Estimates from a network trained on simulations for known or invented materials (not first-principles results).

non-crystalline 49.7PbO·35.4MgO·10.5Al₂O₃·4.4SnO₂ / ML-r2SCAN (remark: a learned potential made the glass) / static relative permittivity: 15.1
non-crystalline 68TeO₂·32SiO₂ / ML-r2SCAN (remark: a learned potential made the glass) / static relative permittivity: 14.3
non-crystalline 36.3B₂O₃·25La₂O₃·38.7MgO / ML-r2SCAN (remark: a learned potential made the glass) / static relative permittivity: 12.8
non-crystalline 76ZnO·17Ga₂O₃·7HfO₂ / ML-r2SCAN (remark: a learned potential made the glass) / static relative permittivity: 12.9
non-crystalline 61Y₂O₃·39Nb₂O₅ / ML-r2SCAN (remark: a learned potential made the glass) / static relative permittivity: 21.2
amorphous N77Y23 oxide / ML-r2SCAN (remark: a learned potential made the glass) / static relative permittivity: 8.6
non-crystalline Ta₆₁Se₃₉ / ML-r2SCAN (remark: a learned potential made the glass) / static relative permittivity: 18.4
non-crystalline 54TiO₂·32MgO·14HfO₂ / ML-r2SCAN (remark: a learned potential made the glass) / static relative permittivity: 21.7
amorphous Zr57Si37Hf6 oxide / ML-r2SCAN (remark: a learned potential made the glass) / static relative permittivity: 13.7
non-crystalline (In₂O₃)₀.₅₂₇(Ga₂O₃)₀.₂₅₉(SnO₂)₀.₂₁₄ / ML-r2SCAN (remark: a learned potential made the glass) / static relative permittivity: 14.9
non-crystalline Al₀.₈Si₀.₂O₀.₉₉₂N₀.₄₀₅ / ML-r2SCAN (remark: a learned potential made the glass) / static relative permittivity: 8.6
amorphous H45C48Nb7 at 2.179 g/cm³ / ML-r2SCAN (remark: a learned potential made the glass) / static relative permittivity: 8.8
amorphous Sb39Zn26Ga20Ge15 oxide / ML-r2SCAN (remark: a learned potential made the glass) / static relative permittivity: 12.8
non-crystalline Si₀.₈₈Nb₀.₁₂O₀.₅₂₇N₁.₀₂₂ / ML-r2SCAN (remark: a learned potential made the glass) / static relative permittivity: 8.7
non-crystalline 54.6ZnO·9.3Ta₂O₅·18.6SnO₂·17.5GeO₂ / ML-r2SCAN (remark: a learned potential made the glass) / static relative permittivity: 14.1
non-crystalline 69.2SiO₂·20.9CaO·8.8B₂O₃·1.1Al₂O₃ / ML-r2SCAN (remark: a learned potential made the glass) / static relative permittivity: 5.55
non-crystalline 70.1PbO·29.9Bi₂O₃ / ML-r2SCAN (remark: a learned potential made the glass) / static relative permittivity: 20.9
non-crystalline 46Ta₂O₅·31Bi₂O₃·14.2SrO·8.8SnO₂ / ML-r2SCAN (remark: a learned potential made the glass) / static relative permittivity: 22.2
amorphous Si78Al13B9 oxynitride with 33% N / ML-r2SCAN (remark: a learned potential made the glass) / static relative permittivity: 5.55
amorphous Cu54La46 oxide / ML-r2SCAN (remark: a learned potential made the glass) / static relative permittivity: 19.8
non-crystalline Al₀.₅₁Hf₀.₂₆Si₀.₂₃O₁.₁₆₃N₀.₃₈₈ / ML-r2SCAN (remark: a learned potential made the glass) / static relative permittivity: 11.1
non-crystalline B₀.₇₂La₀.₂₈O₀.₇₉₇N₀.₄₆₈ / ML-r2SCAN (remark: a learned potential made the glass) / static relative permittivity: 11.6
non-crystalline 58.4ZnO·17.4Ga₂O₃·17.4WO₃·6.8In₂O₃ / ML-r2SCAN (remark: a learned potential made the glass) / static relative permittivity: 13.4
non-crystalline 89.1SrO·7.3HfO₂·3.6La₂O₃ / ML-r2SCAN (remark: a learned potential made the glass) / static relative permittivity: 14.8